Machine-learning estimates

NdFe2O5 (P-1) / ML-r2SCAN+U (remark: 4f levels left out) / predicted band gap: 0.66 eV
Pd4Al (I4/m) / ML-DFT (r2SCAN) / formation energy: -0.52 eV/atom
Sc5Al3 (P4/mmm), neutral missing Al atom, aluminum chemical potential at its upper limit / ML-DFT (r2SCAN) / formation energy: 1.85 eV
I4/mmm SrGa4(112) on P63/mmc C(0001) / ML-r2SCAN+rVV10 (remark: this method failed a lab check) / work of separation: 0.38 J/m²
AsSNO3F2 (Pnma), (013) surface plane / ML-r2SCAN+rVV10 / surface energy: 0.15 J/m2
TiRuAs (P-62m), neutral missing As atom, arsenic chemical potential at its upper limit / ML-DFT (r2SCAN) / formation energy: 1.97 eV
ZrZn/AlN (0001) Schottky junction / ML-r2SCAN with HSE06 band edges (remark: this method failed a lab check) / electron barrier: 2.58 eV
HoCo2Hg (Pmma), (201) surface / ML-DFT (r2SCAN) / surface energy: 1.35 J/m2
cubic TiC (100)/orthorhombic CaSO4 (010) / ML-r2SCAN+rVV10 with HSE06 band edges (remark: this method failed a lab check) / electron barrier: 3.81 eV
LaHfSbSO7 (C2) / ML-DFT (r2SCAN) / electronic permittivity by r2SCAN: 3.99
non-crystalline B0.536N0.464:H (31 at.% H, density 2.650 g/cm³) / ML-r2SCAN+rVV10 (remark: a learned potential made the glass) / Young's modulus: 396 GPa
BiPtTe (Pmn21), (010) surface plane / ML-DFT (r2SCAN) / work function: 4.60 eV
Zn3BeTe4 (I-42m), Be–Zn antisite pair, charge: 0 / ML-r2SCAN+rVV10 / energy to exchange two nearby atoms: 0.06 eV
β-(In0.25Ga0.75)2O3/β-Al1.25In0.5Ga0.25O3 interface, (001) orientation, at the in-plane lattice constant of β-Ga2O3 / an ML model of a dielectric-dependent hybrid + spin-orbit coupling (remark: this method failed a lab check) / hole barrier from the first layer into the second: 0.25 eV
Ga(010) on TiSi-ended Ti5Si3(0001) (Mn5Si3 structure) / ML-r2SCAN+rVV10 (remark: this method failed a lab check) / work of separation: 2.46 J/m²
ZnS (R3m), H in an interstitial position / an ML model of the study of a defect (r2SCAN, against HSE06's band edges) (remark: further charges may be stable) / defect's formation energy in mid-gap, under the growth that favours it: 2.17 eV